Zn2Fe9Cu5Pt6 (space group P1, No. 1) by ML-r2SCAN meta-GGA → mean interband ε2 from 800 to 2500 nm 43.1
Y8Fe3NSe4 (space group R-3m) by ML-r2SCAN meta-GGA → mean interband ε2 from 800 to 2500 nm 15.1
La2YIr4Sn3 (space group P-4m2, No. 115) by ML-r2SCAN meta-GGA → mean interband ε2 from 800 to 2500 nm 25.3
La2Ni3AuSi4 (space group P-4m2) by ML-r2SCAN meta-GGA → mean interband ε2 from 800 to 2500 nm 25.9
Sr2Ni3Zn5 (space group P-4m2, No. 115) by ML-r2SCAN meta-GGA → mean interband ε2 from 800 to 2500 nm 40.3
LaMgAl (space group P-62m) by ML-r2SCAN meta-GGA → mean interband ε2 from 800 to 2500 nm 43.0
MgSi (space group P21/m, No. 11) by ML-r2SCAN meta-GGA → mean interband ε2 from 800 to 2500 nm 13.2
Mn5Se8 (space group F-43m) by ML-r2SCAN+rVV10 → mean interband ε2 from 800 to 2500 nm 16.5
TiTaMo4 (space group P4/mmm, No. 123) by ML-r2SCAN meta-GGA → mean interband ε2 from 800 to 2500 nm 42.5
Ca2Mn2Zn3 (space group C2/m) by ML-r2SCAN meta-GGA → mean interband ε2 from 800 to 2500 nm 39.0
SrMg4Au (space group Pmma) by ML-r2SCAN meta-GGA → mean interband ε2 from 800 to 2500 nm 36.8
Pd4GeSi3 (space group Pm, No. 6) by ML-r2SCAN meta-GGA → mean interband ε2 from 800 to 2500 nm 19.9
SrRh3Ga2 (space group P6/mmm, No. 191) by ML-r2SCAN meta-GGA → mean interband ε2 from 800 to 2500 nm 31.5
Pt4BeGe2Si (space group P21, No. 4) by ML-r2SCAN meta-GGA → mean interband ε2 from 800 to 2500 nm 21.5
Sr2Ag4SbBi3 (space group P-4m2, No. 115) by ML-r2SCAN meta-GGA → mean interband ε2 from 800 to 2500 nm 14.4
Rh2InGe (space group Cmcm, No. 63) by ML-r2SCAN meta-GGA → mean interband ε2 from 800 to 2500 nm 25.5